Calculated results with some random noise added

{"formula": "MgO (magnesium monoxide)", "sg": "Fm-3m, #225", "case": "P diffusing interstitially, rock-salt, triply positive", "xc": "approximate r²SCAN", "Em (3D) [eV]": 1.47}
{"formula": "GaP", "sg": "F-43m", "case": "B migration by the vacancy mechanism, zinc-blende, on Ga's site, paired with a vacancy of Ga, charge -3", "xc": "approximate r²SCAN", "remark": "The lowest form's or the saddle's largest moves, in the smaller cell and then in HSE06, add up to over 0.8 Å, so HSE06's value is less sure", "Em (3D) [eV]": 3.38}